Calculated results with some random noise added

C (Fd-3m), Al on C's site next to S on C's site; approximate HSE06; acceptor ionization energy (0/-1): 4.75 eV
HfO2 (Pca21), Sr on Hf's site next to Sr on Hf's site; approximate HSE06 (remark: the host may rearrange around Sr_Hf–Sr_Hf(+2)); (+2/0) CTL above the VBM: 0.65 eV
ordered Hf<sub>0.5</sub>Zr<sub>0.5</sub>O<sub>2</sub> (Pc), H–O defect pair (H<sub>i</sub>–O<sub>i</sub>), modeled as an ordered alloy; approximate HSE06; (-1/-3) CTL above the VBM: 4.85 eV
gallium nitride (GaN), Al–S defect pair (Al<sub>Ga</sub>–S<sub>N</sub>); approximate HSE06; complex binding energy for (Al<sub>Ga</sub>-S<sub>N</sub>)<sup>•</sup> from Al<sub>Ga</sub><sup>×</sup> + S<sub>N</sub><sup>•</sup> (energy released on pairing): -0.08 eV
gallium antimonide (GaSb), W<sub>i</sub> diffusion, net charge 0; approximate HSE06 (remark: At the highest saddle the closed shell isn't the lowest electronic state; If the spin changes on the way, to 2 unpaired electrons, the barrier in r2SCAN in the smaller cell could be as low as 1.24 eV; In r2SCAN, in the smaller cell, this record's own spin lies at only 1.50 eV at the highest saddle of the path with 2 unpaired electrons; If the spin changes on the way, to 4 unpaired electrons, the barrier in HSE06 could be as low as 1.10 eV); energy barrier for three-dimensional migration: 1.46 eV
SiC (F-43m), Ni migration by the interstitial mechanism, 3C, charge 0; approximate r2SCAN; energy barrier for three-dimensional migration: 2.46 eV
α-quartz GeO2 (P3121), Al on Ge's site next to a vacancy of O; approximate HSE06 (remark: a lower state of Al_Ge–v_O(+2) may be missing); (+2/+1) CTL above the VBM: 0.76 eV
cadmium telluride (CdTe), O<sub>i</sub> diffusion, doubly negative; approximate HSE06 (remark: The lowest form's or the saddle's largest moves, in the smaller cell and then in HSE06, add up to over 0.8 Å, so HSE06's value is less sure); energy barrier for three-dimensional migration: 2.1 eV
germanium (Ge), In–Sb defect pair (In<sub>Ge</sub>–Sb<sub>Ge</sub>); approximate HSE06; complex binding energy for neutral defects (energy released on pairing): 1.45 eV
indium phosphide (InP), vacancy–vacancy defect pair (V<sub>In</sub>–V<sub>P</sub>); approximate HSE06 (remark: v_In can rearrange into a lower defect); complex binding energy for E<sub>F</sub> at the CBM (energy released on pairing): 1.3 eV
β-silicon nitride, vacancy–H defect pair (V<sub>N</sub>–H<sub>i</sub>); approximate HSE06 (remark: the host may rearrange around v_N–H_i(0)); (+2/0) CTL below the CBM: 4.08 eV
α-alumina, Ge–Y defect pair (Ge<sub>Al</sub>–Y<sub>Al</sub>); approximate HSE06; complex binding energy for E<sub>F</sub> at the VBM (energy released on pairing): -0.24 eV
hexagonal lanthanum oxide (P-3m1), N–vacancy defect pair (N<sub>O</sub>–V<sub>O</sub>); approximate HSE06 (remark: a level of N_O–v_O may be missing); acceptor ionization energy (0/-1): 3.95 eV
zinc-blende Si<sub>0.5</sub>Ge<sub>0.5</sub>, vacancy–vacancy defect pair (V<sub>Ge</sub>–V<sub>Si</sub>), modeled as an ordered alloy; approximate HSE06 (remark: v_Ge–v_Si can rearrange into a lower defect); (-1/-2) CTL above the VBM: 0.78 eV
alpha-quartz silica, C–N defect pair (C<sub>O</sub>–N<sub>O</sub>); approximate HSE06 (remark: C_O–N_O(+3) may not be converged; the host may rearrange around C_O–N_O(+3)); (+3/+1) CTL above the VBM: 1.1 eV
rutile (titanium dioxide), Al–Nb defect pair (Al<sub>Ti</sub>–Nb<sub>Ti</sub>); approximate HSE06 (remark: sensitive to the host's soft mode); donor ionization energy (+1/0): 2.3 eV
bixbyite yttrium oxide (Ia-3), vacancy-mediated F diffusion on the O sublattice, singly positive; approximate r2SCAN; energy barrier for three-dimensional migration: 2.5 eV
zircon-type hafnium silicate, vacancy–vacancy defect pair (V<sub>O</sub>–V<sub>O</sub>); approximate HSE06; (+4/+2) CTL above the VBM: 3.38 eV
monoclinic zirconia (P2<sub>1</sub>/c), C–La defect pair (C<sub>O</sub>–La<sub>Zr</sub>); approximate HSE06; complex binding energy for (C<sub>O</sub>-La<sub>Zr</sub>)′ from C<sub>O</sub><sup>×</sup> + La<sub>Zr</sub>′ (energy released on pairing): 0.76 eV
silicon (Si), S–S defect pair (S<sub>Si</sub>–S<sub>Si</sub>); approximate HSE06; complex binding energy for neutral defects (energy released on pairing): 1.94 eV
aluminum nitride (AlN), Ti–H defect pair (Ti<sub>Al</sub>–H<sub>i</sub>); approximate HSE06; (-1/-2) CTL above the VBM: 5.31 eV
magnesium oxide (MgO), Li–vacancy defect pair (Li<sub>Mg</sub>–V<sub>Mg</sub>); approximate HSE06 (remark: the host may rearrange around Li_Mg–v_Mg(+1)); donor ionization energy (+1/0): 6 eV
bixbyite scandium oxide (Ia-3), W<sub>i</sub> diffusion, doubly positive, unpaired electrons: 2; approximate HSE06; energy barrier for three-dimensional migration: 2.72 eV
beta-gallium oxide (C2/m), N–S defect pair (N<sub>O</sub>–S<sub>O</sub>); approximate HSE06; (+1/-1) CTL above the VBM: 2.37 eV
wurtzite BeO (P63mc), B on Be's site next to interstitial H; approximate HSE06; complex binding energy for neutral defects (energy released on pairing): 4.63 eV
bulk 2H-molybdenum disulfide (P6<sub>3</sub>/mmc), N<sub>i</sub> diffusion, net charge 0, unpaired electrons: 1; approximate r2SCAN; (0 0 1) in-plane migration barrier: 2.09 eV
rhombohedral lanthanum aluminate (R-3c), Hf–Mg defect pair (Hf<sub>Al</sub>–Mg<sub>Al</sub>); approximate HSE06; complex binding energy for (Hf<sub>Al</sub>-Mg<sub>Al</sub>)<sup>••</sup> from Hf<sub>Al</sub><sup>•</sup> + Mg<sub>Al</sub><sup>•</sup> (energy released on pairing): -0.39 eV
garnet YAG (Ia-3d), S<sub>i</sub> diffusion, doubly positive; approximate r2SCAN; energy barrier for three-dimensional migration: 1.08 eV
IGZO (InGaZnO<sub>4</sub>) (P2/m), Si–vacancy defect pair (Si<sub>Ga</sub>–V<sub>Ga</sub>), modeled as an ordered alloy; approximate HSE06 (remark: Si_Ga–v_Ga can rearrange into a lower defect; the host may rearrange around v_Ga(0); v_Ga can rearrange into a lower defect); complex binding energy for neutral defects (energy released on pairing): 1.5 eV
zinc-blende boron nitride, H–H defect pair (H<sub>i</sub>–H<sub>i</sub>); approximate HSE06; (+2/0) CTL above the VBM: 1.55 eV
bulk 2H-tungsten disulfide (P6<sub>3</sub>/mmc), F<sub>i</sub> diffusion, singly negative; approximate HSE06 (remark: r2SCAN's barrier changed by -0.12 eV from the smaller supercell to the larger, so it may not be converged in the cell's size); (0 0 1) in-plane migration barrier: 1.3 eV
rock-salt zirconium nitride (Fm-3m), vacancy-mediated Pt diffusion on the Zr sublattice; approximate r2SCAN; energy barrier for three-dimensional migration: 3.57 eV